Estimates, from a fitted model

# ML-estimated shear modulus μ [GPa]; ML-estimated Debye temperature [kelvin]; ML-estimated thermal conductivity κ [W/mK]; ML-estimated energy of formation [eV/atom]
Sr2Ge6Bi10O29: 38 307 1.50 -1.7
BaErCu0.92Ag0.08S3: 33 268 1.19 -1.9
Dy0.1Xe0.9: 2.5 73.3 2.59 -0.45
CuGe12: 38 319 20.5 0.05
Fe2.88Pt0.12Bi: 40 243 7.5 0.11
CeC6S24: 6.8 205 2.13 -0.16
Co3S: 60 382 2.76 -0.20
Ba0.92Ni4Sb7.52Sn4.48 (Im-3): 43 263 14.0 -0.30
Al0.85Ga0.15P0.75Sb0.25: 42 414 11.5 -0.58
Ti0.8761Se0.0089Cr0.112O0.0018: 45 355 8.1 -0.03
Ga2Fe3Si3O12: 80 622 3.77 -2.4
Sr2Rh7: 54 259 19.0 -0.16